Surrogate-model predictions

Calculations on interstitial Cu diffusion in 4H-silicon carbide (q = +2) with estimated DFT-r2SCAN yield a migration barrier of 1.78 eV.